Neither calculated nor measured, every value below is a machine-learned model's estimate of what the named method would find. Some random noise has been added.

In ML-HSE06, the defect-defect binding energy associated with a pair of adjacent defects in 3C-SiC comprising S at a site normally held by C and the As_Si substitutional defect (remark: all defects neutral) is about 0.6 eV.
Next is one C atom in place of a host Si atom in the interfacial region of Ir2Si/Si(110) (remark: an idealized interface), where ML-r2SCAN puts the best-site segregation energy at about -0.1 eV.
The predicted segregation energy (dopant energy at the best interface site minus that inside the semiconductor) for CoSi2 on Ge(111) with Na at an interstitial site at the interface (remark: an idealized interface), using ML-r2SCAN, is -0.5 eV.
[ML-HSE06] The binding energy (energy released when two neutral defects form a neutral pair) for interstitial Mn and As on the Ge sublattice on neighbouring sites in germanium is 0.7 eV.
For the defect-pair binding energy for a pair of adjacent defects in Si comprising an interstitial Cr atom and Sb at a site normally held by Si (remark: all defects neutral), the ML-HSE06 value is 0.48 eV.
ML-r2SCAN solute segregation energy (energy with the dopant at its preferred interface site less that with it in the semiconductor) for WNi4 on Si(001) with Cl at an interstitial site at the interface (remark: an idealized interface): -3.5 eV.
Method: ML-r2SCAN; property: relaxed separation work; structure: a layer of Sb(0001) on a substrate of calcium hexaboride-type YB6(111) with N at a dose of 6.1e14 cm^-2 sandwiched between them (remark: not checked against measurements); value: 0.2 J/m2.
Note that the ML-r2SCAN segregation energy (best interface site versus semiconductor bulk, negative values favour pile-up) for substitutional Ga on the Si site at the Si(110) face beneath a layer of ScNi2Ga (remark: an idealized interface) is about -0.7 eV.
The ML-HSE06 prediction for the interstitial-to-cluster binding energy of the defect in Ge (Fd-3m) made by adding one F atom in an interstitial position to a vacant site bordered by two Si in substitutional positions (remark: all defects neutral) is about 2.31 eV.
The entry for Si occupying one As site and substitutional S on the As site on neighbouring sites in GaAs (remark: all defects neutral) records the ML-HSE06 binding energy as about 1.4 eV.
If ML-HSE06 is used for an interstitial Ni atom with the N_O substitutional defect as its nearest neighbour in wurtzite BeO, the resulting neutral-state binding energy is 7.04 eV.
The binding energy obtained with ML-HSE06 for interstitial Mo with the Pd_i defect as its nearest neighbour in Si (remark: all defects neutral) is 0.9 eV.
As for a layer of Cu(111) on a substrate of NiGe(111) (MnP structure) with Si at a dose of 1.1e15 cm^-2 sandwiched between them (remark: not checked against measurements), the work of separation after relaxation with ML-r2SCAN comes out at 1.7 J/m².
ML-r2SCAN puts the relaxed film-substrate work of separation for the Cr(110)/N-ended antiperovskite-type Ti3AlN(001) interface after the addition of H at a dose of 7.9e14 cm^-2 (remark: not checked against measurements) at 3.0 J/m2.
